* rock-salt NbN(100) on top of GeAsSe(001): ML-r2SCAN+rVV10 (remark: this method failed a lab check) work per unit area to separate the interface into two free surfaces 0.87 J m⁻²
* AgCuGa2O4 (space group P-6m2), Zn on Ga's site: ML-r2SCAN with HSE06 band edges (remark: further charges may be stable) (+/0) donor level above the valence band 0.19 eV
* CuAlSe2(101)/SnS(100): ML-r2SCAN+rVV10 with HSE06 band edges valence band offset E_v(film) − E_v(substrate) -0.51 eV
* a-Se0.5Ge0.25Te0.13As0.12: ML-hybrid DFT (HSE06) (remark: a learned potential made the glass) estimated energy gap excluding band tails 1.93 eV